a-Fe0.58Si0.18B0.05P0.19 was studied in ML-r²SCAN (remark: a learned potential made the glass; the modulus is about 15% above a fully relaxed glass's), where its Young's modulus equals 163 GPa.
Within ML-r2SCAN with HSE06's shift, a-SiZrOxNy (Si:Zr = 91:9, O:N = 54:46) (remark: a learned potential made the glass; this method failed a lab check) is found to have a predicted Tauc gap of 3.94 eV.
Sr3Be on amorphous ZrO2 with 7 O/nm² between them was studied in ML-r²SCAN (remark: a learned potential made the glass), where its unrelaxed work of separation equals 3.27 J/m².
Within ML-HSE06 on a learned potential's paths, migration of the O vacancy in nickel titanate (R-3, No. 148) (ion charge: -2, path: the easiest) is found to have a migration barrier of 0.93 eV.